{"formula": "Mg2FeNb2O8", "sg": "Cc", "xc": "ML-r²SCAN+U", "bulk modulus [GPa]": 146}
{"formula": "SrLa3Sc3Si12Pd12", "sg": "P4/mmm", "xc": "ML-r2SCAN", "bulk modulus [GPa]": 122}